Formula & Symmetry & Case & Functional & Remark & Result \\
\hline
Ba3SrSi5Ir5 & P4/mmm & - & ML-r²SCAN+rVV10 & - & energy of the lowest plasmon mode 12 eV \\
La2Ti3O9 & P-3c1 & - & ML-r2SCAN & - & m_e*[001] 1.2 m₀ \\
CsK2F3 & Immm & - & ML-r²SCAN+SOC & - & spin-splitting coefficient α_CB 0.000 eV Å \\
Ni3Si4Zn2 & C2/m & - & ML-r2SCAN & - & Q_LSP (−ε′/ε″) at 633 nm 0.1 \\
Ca6Mg4N5Cl3F2 & R-3m & 300 K & ML-r2SCAN & - & lattice thermal conductivity along the c axis 2.2 W/m-K \\
Zr2Sc4Nb3Al3 & P4_2/mmc & - & ML-r2SCAN & - & reflectance R(λ_dip) 51 % \\
V3Zn2As & P4_132 & - & ML-r2SCAN & - & reflectivity for light of wavelength 450 nm 50 % \\
Y10Ag7Te7AsSe10 & R3m & - & ML-r2SCAN & - & vibrational Helmholtz free energy at 600 K -218 meV/atom \\
La2MnO2Se2 & Cmc2_1 & - & ML-r²SCAN shifted to the HSE06 gap & - & ideal solar cell efficiency for a 0.5 μm thick absorber with direct absorption only 3 % \\
gold(111) (Fm-3m) with an yttrium disilicide (001) (I4_1/amd) overlayer, lattice match 2 & - & - & ML-r²SCAN+rVV10 & - & contact potential difference -0.7 eV \\
TaNb2SeIBr3Cl3 & Cm & - & ML-r²SCAN+rVV10 & - & total magnetic moment per atom 0.00 μB/atom \\
Ta3Ru4Sn & Pmmm & - & ML-r2SCAN & - & theoretical density 14 g cm⁻³ \\
YMnIrGe2 & Imm2 & - & ML-r2SCAN & - & E_coh 5.2 eV per atom \\
AgGaSnSe4 & P1 & niobium atom occupying a tin lattice site, growth conditions giving the lowest defect formation energy & ML-r²SCAN with HSE06 band edges & further charges may be stable & formation energy (charge 0, Fermi level at VBM) 1.5 eV \\
U2CuAl & Cmcm & - & ML-r2SCAN & - & reflectivity for light of wavelength 450 nm 58 % \\
Al2V3Cu2Si2 & P1 & - & ML-r2SCAN & - & density of states at the Fermi energy 0.37 per eV per atom \\